Machine-learning estimates, not calculations

estimated HSE06 run on zinc-blende InP (space group F-43m), Se on P's site next to interstitial Fe finished: binding energy (positive if they attract) (Se_P(+1) + Fe_i(0) → Se_P–Fe_i(+1)) = 0.05 eV
ML-predicted HSE06 run on diamond-cubic Ge (space group Fd-3m), interstitial N next to interstitial O finished: binding energy (positive if they attract) (Fermi level at the valence band's top) = 1.35 eV
surrogate HSE06 run on cuprite cuprous oxide, P-Sn pair (P_{O}–Sn_{Cu}) finished: binding energy (positive if they attract) (P_O(0) + Sn_Cu(+1) → P_O–Sn_Cu(+1)) = 0.72 eV
ML-estimated HSE06 run on low quartz (silica), Ga-Na pair (Ga_{Si}–Na_{Si}) finished: binding energy (positive if they attract) (Ga_Si(-1) + Na_Si(0) → Ga_Si–Na_Si(-1)) = 1.29 eV
ML-predicted HSE06 run on zinc blende gallium arsenide, Cl-Si pair (Cl_{As}–Si_{As}) finished: binding energy (positive if they attract) (Fermi level at the valence band's top) = 0.58 eV
ML-predicted HSE06 run on bixbyite In2O3 (space group Ia-3), C on In's site next to La on In's site finished: binding energy (positive if they attract) (C_In(+2) + La_In(0) → C_In–La_In(+2)) = 0.84 eV
ML-HSE06 run on hexagonal lanthanum oxide, C-F pair (C_{La}–F_{O}) finished: binding energy (positive if they attract) (C_La(+3) + F_O(+1) → C_La–F_O(+4)) = 0.17 eV
estimated HSE06 run on m-zirconia, Mg-Fe pair (Mg_{Zr}–Fe_{i}) finished: binding energy (positive if they attract) (Mg_Zr(-2) + Fe_i(+3) → Mg_Zr–Fe_i(+1)) = 2.28 eV
ML-estimated HSE06 run on MgO (space group Fm-3m), interstitial Cu next to interstitial H finished: binding energy (positive if they attract) (between neutral defects) = 3.06 eV
ML-estimated HSE06 run on hafnon (hafnium silicate), Cl-La pair (Cl_{O}–La_{Si}) finished: binding energy (positive if they attract) (Cl_O(+1) + La_Si(0) → Cl_O–La_Si(+1)) = 1.02 eV
ML-estimated HSE06 run on anatase titanium dioxide, Te-H pair (Te_{O}–H_{i}) finished: binding energy (positive if they attract) (Fermi level at the host's own trapped hole's level) = -1.31 eV
ML-estimated HSE06 run on alpha-alumina, Ca-O pair (Ca_{Al}–O_{i}) finished: binding energy (positive if they attract) (between neutral defects) = 1.56 eV
ML-estimated HSE06 run on CuAu-type In0.5Ga0.5As, Li-Zn pair (Li_{In}–Zn_{In}), chemically ordered alloy finished: binding energy (positive if they attract) (between neutral defects) = 0.15 eV
estimated HSE06 run on IGZO (space group P2/m), Al-Sc pair (Al_{Zn}–Sc_{In}), chemically ordered alloy finished: binding energy (positive if they attract) (Al_Zn(+1) + Sc_In(0) → Al_Zn–Sc_In(+1)) = 0.03 eV
ML-HSE06 run on beta-gallium oxide (space group C2/m), Al-P pair (Al_{Ga}–P_{O}) finished: binding energy (positive if they attract) (Al_Ga(0) + P_O(+5) → Al_Ga–P_O(+5)) = 0.08 eV
ML-HSE06 run on monoclinic hafnium oxide (space group P21/c), Mn-vacancy pair (Mn_{Hf}–V_{Hf}) finished: binding energy (positive if they attract) (Mn_Hf(-2) + v_Hf(-4) → Mn_Hf–v_Hf(-6)) = -1.51 eV
surrogate HSE06 run on 3C-SiC (space group F-43m), O on C's site next to Ru on C's site finished: binding energy (positive if they attract) (O_C(+2) + Ru_C(+3) → O_C–Ru_C(+5)) = -1.92 eV
ML-predicted HSE06 run on cubic BAs (space group F-43m), Se on As's site next to interstitial Na finished: binding energy (positive if they attract) (Se_As(+1) + Na_i(+1) → Se_As–Na_i(+2)) = -0.54 eV
ML-HSE06 run on α-gallium nitride, Cu-H pair (Cu_{i}–H_{i}) finished: binding energy (positive if they attract) (Cu_i(+1) + H_i(+1) → Cu_i–H_i(+2)) = -0.1 eV
ML-predicted HSE06 run on silicon-I, Cr-N pair (Cr_{i}–N_{i}) finished: binding energy (positive if they attract) (Cr_i(+1) + N_i(-1) → Cr_i–N_i(0)) = 1.89 eV
ML-estimated HSE06 run on beta-silicon nitride, Zr-Cr pair (Zr_{Si}–Cr_{i}) finished: binding energy (positive if they attract) (Fermi level at the valence band's top) = 0.43 eV
surrogate HSE06 run on wurtzite AlN (space group P63mc), Mn on Al's site next to Ti on Al's site finished: binding energy (positive if they attract) (Mn_Al(-1) + Ti_Al(-1) → Mn_Al–Ti_Al(-2)) = -0.28 eV
surrogate HSE06 run on 3C-gallium phosphide, Br-Si pair (Br_{P}–Si_{Ga}) finished: binding energy (positive if they attract) (between neutral defects) = 0.36 eV
ML-HSE06 run on zinc blende cadmium telluride, I-H pair (I_{Te}–H_{i}) finished: binding energy (positive if they attract) (Fermi level at the conduction band's bottom) = 0.7 eV